Formula; Space group; System; Method; Result
Sc2O5; Cmcm, no. 63; -; ML-HSE; predicted band gap 3.87 eV
monolayer WSi2N4/1T-TaSe2; -; -; ML-r2SCAN+rVV10; unrelaxed work of separation 0.31 J/m²
Zr3Ir; P63/mmc; (10-12) surface; ML-r²SCAN; work function 3.54 eV
Mg3Cu2H; I4/mmm, no. 139; -; ML-r²SCAN; plasma energy in r2SCAN 6.79 eV